Estimates, from a fitted model

Columns: ML-estimated electrical resistivity [μΩ cm]; ML-estimated Debye temperature [kelvin]; ML-estimated volume per atom [Å³]
iron silicide Fe11Si2 42 435 11.5
tantalum tin carbide Ta3SnC2 38 355 13.9
CMn2Ta3 (P4132) 100 367 13.5
Ge3Fe6P7Tm 150 507 13.7
NbTi2 intermetallic 77 233 17.6
BiCoAsO 90 222 17.7
Co2EuP4 270 402 15.6
yttrium germanide YGe2 58 282 21
Nd0.85La0.15Ga2 intermetallic 73 306 23
BaCo2Sn9 71 220 24
hafnium magnesium titanium nitride HfMgTiN 38 425 15.3
Zr2SiN 34 494 15.2
samarium silver germanide SmAgGe 110 306 21
Hf2GaC (Cmcm) 32 392 16.0
yttrium palladium germanide YPd2Ge (Fm-3m) 100 212 17.7
Fe2As2Au 170 254 15.5
hafnium antimonide HfSb 80 254 23
Mo2Al2O 120 446 13.5
CeMn9Ge4 230 378 14.9
SnAu3 intermetallic 18 144 18.3
LuPbRh intermetallic 80 204 21
hafnium aluminum selenide Hf2AlSe 56 276 19.4
holmium rhodium germanide Ho3Rh4Ge4 90 312 17.7
NbGeCu 100 393 14.8
barium rhenium oxide Ba2Re3O9 100 372 13.4
dysprosium iron rhodium germanide DyFeRh5Ge6 120 347 15.5
dysprosium copper hydride Dy2CuH2 38 322 15.3
nickel silicide Ni3Si4 19 495 12.7
Sc3AlO 46 531 16.8
PrMn2Al9 (P6/mmm) 100 468 16.7
Ho2Al4CoGe2 43 359 18.3
TmRh3Al 45 326 15.8